Neural-network predictions for known or invented materials (not simulated directly):

compound, space group, method, result
SbO2, I4/m, ML-r2SCAN+U and HSE06, electronic part of the relative permittivity (ε_el) 4.48
BiFe(BO3)2, "R-3, No. 148", ML-r2SCAN+U and HSE06, electronic part of the relative permittivity (ε_el) 4.45
V3Si2O7, "C2/m, No. 12", ML-r2SCAN, electronic part of the relative permittivity (ε_el) 4.03
sodium scandium oxide (NaScO2), "Fmmm, No. 69", ML-HSE06, electronic part of the relative permittivity (ε_el) 3.41
MnBr2F8, I-4, ML-r2SCAN, ion-clamped dielectric constant (r²SCAN) 2.82
rubidium potassium rhenium nitride (Rb3KRe2N6), "Cm, No. 8", ML-r2SCAN, ion-clamped dielectric constant (r²SCAN) 4.07
barium gadolinium selenide (BaGd2Se4), "Pnma, No. 62", ML-HSE06, electronic part of the relative permittivity (ε_el) 6.09
barium magnesium tantalum oxide (Ba4MgTa10O30), "Imm2, No. 44", ML-HSE06, electronic part of the relative permittivity (ε_el) 4.35
sodium erbium aluminum oxide (Na2ErAlO4), "I-4, No. 82", ML-PBE0, electronic part of the relative permittivity (ε_el) 2.66
lithium aluminum tungsten oxide (LiAlW2O8), "P-1, No. 2", ML-r2SCAN, electronic part of the relative permittivity (ε_el) 3.77
cadmium beryllium telluride (CdBeTe2), "Pna2_1, No. 33", ML-r2SCAN, electronic part of the relative permittivity (ε_el) 7.25
C12H14ClN4O7Re, P-1, ML-r2SCAN and r2SCAN+rVV10, electronic part of the relative permittivity (ε_el) 2.98
cesium thorium silver fluoride (CsThAgF6), "P2_12_12_1, No. 19", ML-HSE06, electronic part of the relative permittivity (ε_el) 2.32
barium tantalum niobium oxide (Ba8TaNb15O48), "Cm, No. 8", ML-r2SCAN and HSE06, electronic part of the relative permittivity (ε_el) 4.41
BaPd4O8, Ama2, "ML-HSE06, on the structure from r2SCAN+U", electronic part of the relative permittivity (ε_el) 6.84
Cu2MgSiSeS3, "Cm, No. 8", ML-r2SCAN, ion-clamped dielectric constant (r²SCAN) 6.32